A fitted model's guesses for real and hypothetical materials

With ML-r²SCAN, we obtain for a Tc3Cr/SiO2 gate stack (remark: a learned potential made the glass) a work of adhesion Wad for rigid separation of 1.51 J/m^2.
Calculations on a Mo3Nb/ZrO2 gate stack with ML-r²SCAN (remark: a learned potential made the glass) yield a work of adhesion Wad for rigid separation of 3.01 J/m^2.
Calculations on a crystalline NiSr/Al2O3 gate stack with ML-r²SCAN (remark: a learned potential made the glass) yield a work of adhesion Wad for rigid separation of 2.47 J/m^2.
Calculations on a Sb3Nb/Al2O3 gate stack with ML-r²SCAN (remark: a learned potential made the glass) yield a work of adhesion Wad for rigid separation of 0.23 J/m^2.
With ML-r²SCAN, we obtain for a crystalline RuTa/HfSiO4 gate stack (remark: a learned potential made the glass) a work of adhesion Wad for rigid separation of 2.36 J/m^2.
With ML-r²SCAN, we obtain for a largely disordered PtW/HfO2 gate stack (remark: a learned potential made the glass) a work of adhesion Wad for rigid separation of 2.99 J/m^2.
Calculations on an Ag3Fe/Al2O3 gate stack with ML-r²SCAN (remark: a learned potential made the glass) yield a work of adhesion Wad for rigid separation of 0.59 J/m^2.
Calculations on a crystalline Ti3Mg/SiO2 gate stack with ML-r²SCAN (remark: a learned potential made the glass) yield a work of adhesion Wad for rigid separation of 3.01 J/m^2.
With ML-r²SCAN, we obtain for Nb3Zr on amorphous SiO2 (remark: a learned potential made the glass) a work of adhesion Wad for rigid separation of 2.57 J/m^2.
With ML-r²SCAN, we obtain for a crystalline MoNbC2/ZrO2 gate stack (remark: a learned potential made the glass) a work of adhesion Wad for rigid separation of 1.45 J/m^2.
Calculations on a crystalline PdZn/ZrO2 gate stack, with 4.5 interfacial O atoms per nm² with ML-r²SCAN (remark: a learned potential made the glass) yield a work of adhesion Wad for rigid separation of 3.15 J/m^2.
With ML-r²SCAN, we obtain for a crystalline Y/ZrO2 gate stack, with 2 interfacial O atoms per nm² (remark: a learned potential made the glass) a work of adhesion Wad for rigid separation of 5.12 J/m^2.
Calculations on a NbPt/HfSiO4 gate stack, with 2 interfacial O atoms per nm² with ML-r²SCAN (remark: a learned potential made the glass) yield a work of adhesion Wad for rigid separation of 1.91 J/m^2.
With ML-r²SCAN, we obtain for a Ru3Mn/HfSiO4 gate stack, with 4.5 interfacial O atoms per nm² (remark: a learned potential made the glass) a work of adhesion Wad for rigid separation of 1.23 J/m^2.
Calculations on Re3Bi on amorphous HfO2 with ML-r²SCAN (remark: a learned potential made the glass) yield a work of adhesion Wad for rigid separation of 0.18 J/m^2.
Calculations on Ru3Os on amorphous HfO2 with 2 O/nm² between them with ML-r²SCAN (remark: a learned potential made the glass) yield a work of adhesion Wad for rigid separation of 2.08 J/m^2.
With ML-r²SCAN, we obtain for a GaTi/HfO2 gate stack, with 7 interfacial O atoms per nm² (remark: a learned potential made the glass) a work of adhesion Wad for rigid separation of 3.49 J/m^2.
With ML-r²SCAN, we obtain for a crystalline Mo3Ir/Al2O3 gate stack, with 4.5 interfacial O atoms per nm² (remark: a learned potential made the glass) a work of adhesion Wad for rigid separation of 2.20 J/m^2.
With ML-r²SCAN, we obtain for crystalline TaWN2 on amorphous HfO2 with 7 O/nm² between them (remark: a learned potential made the glass) a work of adhesion Wad for rigid separation of 4.32 J/m^2.
Calculations on a crystalline HfRuN2/Al2O3 gate stack, with 4.5 interfacial O atoms per nm² with ML-r²SCAN (remark: a learned potential made the glass) yield a work of adhesion Wad for rigid separation of 3.91 J/m^2.
Calculations on crystalline HfScN2 on amorphous Al2O3 with ML-r²SCAN (remark: a learned potential made the glass) yield a work of adhesion Wad for rigid separation of 1.70 J/m^2.
With ML-r²SCAN, we obtain for a largely disordered Ti3Tl/Al2O3 gate stack (remark: a learned potential made the glass) a work of adhesion Wad for rigid separation of 2.90 J/m^2.
With ML-r²SCAN, we obtain for a largely disordered Zr3Ca/Al2O3 gate stack (remark: a learned potential made the glass) a work of adhesion Wad for rigid separation of 4.12 J/m^2.
With ML-r²SCAN, we obtain for a Cu3Rh/SiO2 gate stack (remark: a learned potential made the glass) a work of adhesion Wad for rigid separation of 0.55 J/m^2.